Machine-learning estimates, not calculations

Formula & Space group & Case & Theory & Binding energy (positive if they attract) (Na_Hf(-2) + Cu_i(+2) → Na_Hf–Cu_i(0)) [eV] \\
\hline
monoclinic HfO2 & P21/c & Na on Hf's site next to interstitial Cu & surrogate DFT-HSE06 & 2.37 \\